Surrogate-model predictions

We ran surrogate r2SCAN+rVV10 on a MAX-phase Ti2GaN(0001)/tetragonal BAsO4(100) junction (remark: this method failed a lab check: work of separation) and found that its work of separation per unit area is 3.98 J m⁻². When a tetragonal CuGaSe2(110)/tetragonal GeO2(110) junction is calculated with surrogate r2SCAN+rVV10, the work of separation per unit area is 0.38 J m⁻². When a cubic CoAl(110)/orthorhombic Bi2TeO5(100) junction is calculated with surrogate r2SCAN+rVV10 (remark: this method failed a lab check: work of separation), the work of separation per unit area is 0.99 J m⁻². We ran surrogate r2SCAN+rVV10 on a cubic NaBr(100)/tetragonal TmOI(001) junction and found that its work of separation per unit area is 0.17 J m⁻². When P63/mmc Co(10-10) on Fm-3m Au(111) is calculated with surrogate r2SCAN+rVV10, the work of separation per unit area is 3.11 J m⁻². We ran surrogate r2SCAN+rVV10 on a cubic ScPd3(100)/tetragonal Cu2CdSiTe4(001) junction (remark: this method failed a lab check: work of separation) and found that its work of separation per unit area is 1.6 J m⁻². When Im-3m Fe(110) on R3m InGaZnO4(11-20) is calculated with surrogate r2SCAN+rVV10 (remark: this method failed a lab check: work of separation), the work of separation per unit area is 2.12 J m⁻². When a L12 ThRh3(111)/trigonal Mg3Nb6O11(0001) junction is calculated with surrogate r2SCAN+rVV10 (remark: this method failed a lab check: work of separation), the work of separation per unit area is 2.3 J m⁻². When an orthorhombic Ag2SeO4(001)/TiO2(101) [I41/amd] junction is calculated with surrogate r2SCAN+rVV10, the work of separation per unit area is 0.87 J m⁻². When a tetragonal TiAl3(001)/orthorhombic SrSnO3(010) junction is calculated with surrogate r2SCAN+rVV10 (remark: this method failed a lab check: work of separation), the work of separation per unit area is 2.96 J m⁻². When the N-terminated tungsten carbide-type TaN(0001)–Pt(111) interface is calculated with surrogate r2SCAN+rVV10 (remark: this method has passed no lab check, and failed one on pairs that react), the interface separation energy is 2.45 J m⁻². We ran surrogate r2SCAN+rVV10 on a cubic ZrRu(110)/orthorhombic Bi2SiO5(100) junction (remark: this method failed a lab check: work of separation) and found that its work of separation per unit area is 3.6 J m⁻². When P63/mmc InGaO3(11-20) on Pm-3m KMnF3(100) is calculated with surrogate r2SCAN+rVV10, the work of separation per unit area is 1.45 J m⁻². We ran surrogate r2SCAN+rVV10 on a bcc Nb(100)/bcc Mo(110) junction and found that its work of separation per unit area is 4.76 J m⁻². When Fm-3m Pt(110) on Fm-3m Tl2PtCl6(110) is calculated with surrogate r2SCAN+rVV10 (remark: this method failed a lab check: work of separation), the work of separation per unit area is 1.05 J m⁻². When P63mc CdS(0001)B on F-43m InP(111)B is calculated with surrogate r2SCAN+rVV10, the work of separation per unit area is 0.93 J m⁻². When Pm-3m RuAl(100) on P21/m HfSe3(10-1) is calculated with surrogate r2SCAN+rVV10 (remark: this method failed a lab check: work of separation), the work of separation per unit area is 3.28 J m⁻². We ran surrogate r2SCAN+rVV10 on F-43m SiGe(110) on Fddd Ag2SO4(011) and found that its work of separation per unit area is 1.55 J m⁻². We ran surrogate r2SCAN+rVV10 on a B1 NaI(110)/chalcopyrite CuInTe2(110) junction and found that its work of separation per unit area is 0.47 J m⁻². We ran surrogate r2SCAN+rVV10 on the Si-terminated W5Si3(110)–Al(111) interface (remark: this method has passed no lab check, and failed one on pairs that react) and found that its interface separation energy is 2.13 J m⁻². When an orthorhombic MgB4(001)/cubic SrS(100) junction is calculated with surrogate r2SCAN+rVV10, the work of separation per unit area is 0.91 J m⁻². We ran surrogate r2SCAN+rVV10 on a hexagonal AuSn(10-11)/trigonal Li2CeN2(0001) junction (remark: this method failed a lab check: work of separation) and found that its work of separation per unit area is 0.98 J m⁻². When a C15 YRh2(110)/hexagonal C(0001) junction is calculated with surrogate r2SCAN+rVV10, the work of separation per unit area is 1.06 J m⁻². When R-3m RbLuSe2(0001) on Fm-3m SrF2(111) is calculated with surrogate r2SCAN+rVV10, the work of separation per unit area is 0.18 J m⁻².